Estimated by a model fitted to DFT

4H-SiC (P63mc), substitutional Cl on the C site and the Mn interstitial on neighbouring sites by ML-predicted HSE06 => Fermi-level-dependent binding energy at the valence band's top -2.62 eV
wurtzite GaN (P63mc), rhenium substituting for gallium beside germanium replacing a gallium atom by estimated HSE06 => binding energy for Ge_Ga(+1) + Re_Ga(+3) → Ge_Ga–Re_Ga(+4) -1.48 eV